1. trigonal Si3N4(10-10)/NdBO3(101): ML-r2SCAN+rVV10 (remark: this method failed a lab check) W_sep 2.44 J m-2
2. Sc7Mn (P-3), interstitial Sc (Sc(i)) diffusion, path: the easiest: ML-r2SCAN on a learned potential's paths migration barrier 0.42 eV
3. AlGaAsP (P-1): ML-r2SCAN+rVV10 average lattice thermal conductivity κ_L at 300 K without isotope scattering (Boltzmann transport equation, r2SCAN) 33 W/(m·K)
4. Ti2Ir2InAl (P-6m2): ML-r2SCAN formation energy per atom -0.70 eV per atom
5. Fm-3m YSe(100) on R-3m BaRuN2(01-12): ML-r2SCAN+rVV10 (remark: this method failed a lab check) W_sep 1.47 J m-2
6. I4/mmm ZrH2(101) on Fm-3m LaP(100): ML-r2SCAN+rVV10 with HSE06 band edges (remark: this method failed a lab check) electron barrier height -0.52 eV
7. SrZn7O8 (P3m1), neutral point defect V(Zn), Zn-rich: ML-r2SCAN E_f 5.50 eV
8. a-SiO2 with a RuZr overlayer: ML-r2SCAN (remark: a learned potential made the glass) unrelaxed W_sep 2.23 J m-2
9. BeGe2P2 (I-4m2): ML-r2SCAN (remark: without LO-TO splitting) highest optical phonon frequency at Γ 569 1/cm
10. V3B2 (P4/mbm), neutral point defect Vac(B), B-rich: ML-r2SCAN E_f 3.67 eV
11. Mg6YRh(BO3)6 (R-3), pair of Mg_Y and Y_Mg antisite defects, charge: 0: ML-r2SCAN defect formation energy E_form of a closely spaced antisite pair 0.78 eV
12. amorphous Ti-B-Ga (41 at.% B and 7 at.% Ga, balance Ti): ML-r2SCAN (remark: a learned potential made the glass; the modulus is about 15% above a fully relaxed glass's) E 192 GPa
13. β-AlInxGa1−xO3 (x = 0.5)/β-(AlxGa1−x)2O3 (x = 0.375) heterostructure, pseudomorphic on β-Ga2O3(010): an ML model of a dielectric-dependent hybrid+SOC (remark: this method failed a lab check) valence band offset E_v(β-AlIn0.5Ga0.5O3) − E_v(β-Al0.75Ga1.25O3) -0.07 eV
14. PrPdIn (Pnma): ML-r2SCAN (remark: 4f levels left out) estimated E_g 0.00 eV
15. BeZn3N4 (Cmmm), pair of Be_Zn and Zn_Be antisite defects, charge: 0: ML-r2SCAN defect formation energy E_form of a closely spaced antisite pair -0.33 eV
16. La3Sb (C2/m): ML-r2SCAN estimated E_g 0.00 eV
17. InGaAsP (Pmm2), (010) surface, from the bulk band edges: ML-HSE06 ionisation energy 5.17 eV
18. BiIn2GaS6 (P21/m), point defect Eu(Bi): ML-r2SCAN+rVV10 with HSE06 band edges (remark: further charges may be stable) trap level E_t − E_v (0/-1) 1.37 eV
19. LaV3N4 (Cmmm): ML-r2SCAN, from the Fermi surface average Drude plasma frequency 2.78 eV
20. a-Al2O3 with a Bi3In overlayer: ML-r2SCAN (remark: a learned potential made the glass) unrelaxed W_sep 0.32 J m-2
21. Al0.625Ga0.375As0.8125P0.1875/Si1−xGex (x = 0.46875) heterostructure, pseudomorphic on Si0.25Ge0.75(001): ML-HSE06+SOC (remark: this method failed a lab check) valence band offset E_v(Al0.625Ga0.375As0.8125P0.1875) − E_v(Si0.53125Ge0.46875) -0.58 eV
22. amorphous Sb-As-Ge-Ga (31 at.% As, 8 at.% Ge and 6 at.% Ga, balance Sb): ML-r2SCAN+D3 (remark: a learned potential made the glass) per-atom formation energy -0.04 eV per atom
23. Sr2Mo2O7 (R3m): ML-r2SCAN shear modulus of elasticity 82 GPa
24. TaV2 on a CdZnTe2(110) substrate: ML-r2SCAN specific interface energy γ_i 0.75 J m-2